{"compound": "Ni3Co on amorphous HfO2", "method": "ML-r²SCAN", "remark": "a learned potential made the glass; this method failed a lab check", "Φ_m,eff [eV]": 4.31}
{"compound": "Y3Ga5HfO14", "space_group": "No. 150", "method": "ML-r²SCAN", "remark": "without LO-TO splitting", "maximum zone-center phonon frequency (no LO-TO splitting) [1/cm]": 772}
{"compound": "Na2CuCl3", "space_group": "No. 62", "method": "ML-r²SCAN", "E_form [eV atom⁻¹]": -1.58}
{"compound": "GaSb(111)A/SnO2(110) heterointerface, coincidence cell 3", "method": "ML-r2SCAN+rVV10 with HSE06 band edges", "valence band offset of GaSb with respect to SnO2 [eV]": 3.29}